Machine-learning estimates, not calculations

Crystal	Symmetry	System	Theory	Remark	(-1/0) level relative to the valence band maximum [eV]
monoclinic HfO2	P21/c	Ca on Hf's site next to interstitial N	ML-HSE06 hybrid DFT	shallow levels aren't counted	2.5